Estimates, from a fitted model

For each compound: ML-estimated band gap [eV]; ML-estimated thermal conductivity [W m⁻¹ K⁻¹]
Cs2H3O10Br3: 5.08 0.88
Tm2SiCO7 [P-1]: 6.61 2.37
K0.431Sr0.998Ce0.001P1.57O4: 5.93 1.63
TlAgAs2Se4 [I-42d]: 1.36 0.454
Ge0.97Ta0.0196Nb0.0004Bi0.02Te: 0.65 1.56
BaK2GeS4 [I-42m]: 3.79 1.30
PrP2BiO8: 4.41 1.72
AlSe: 2.32 14.3
Al1.995Hf0.005O3: 8.76 30.9
ZnSi7: 0.87 17.2
AlGe3H9: 4.70 4.14
hexagonal Zn0.92Mg0.08Se [P63mc, no. 186]: 2.79 4.99
SnZnRb2S4: 3.01 1.04
Al2ZnTeO3: 3.42 3.18
BaMnSe2O6: 3.82 1.47
WVBa2O6: 0.61 3.26
Y2ZrS4.8Te0.2: 1.60 1.34
La2.6Sc0.4InSn0.5S7: 2.06 0.81
Ge0.68Sn0.32S: 1.40 1.00
ZnGdOTe: 2.13 2.11
Si0.8Sn0.2: 0.79 28.9
Cs3Sb1.23Bi0.77Br9: 2.39 0.253
KRhO2: 1.85 7.6
Cd5TlCl11: 4.85 0.72
Ga4Cu0.8Ag1.2Te7: 1.07 1.74
Ag2Ga4Te7: 1.17 1.49
orthorhombic AlGdBa2Se5 [Cmc21, no. 36]: 2.57 0.75
NaErTe2: 2.23 1.74
TbMn1.7Cd0.3O5: 1.62 2.54
Pb2Ru4Ti3Br2O15: 1.37 2.14
Li0.2Ag0.8FeO2: 1.88 2.98
BaMg1.95Pt0.05H8Os: 2.38 2.51